ML estimates for possibly hypothetical materials (not simulated directly)

tetragonal Pd$_6$MoNiCu$_6$O$_2$ (P4mm) by ML-r²SCAN → predicted energy gap 0.00 eV
Fm-3m K2S(110) on R-3c LaAlO3(10-14) by ML-r²SCAN+rVV10 with HSE06 band edges → valence-band edge of K$_2$S above that of LaAlO$_3$ 1.35 eV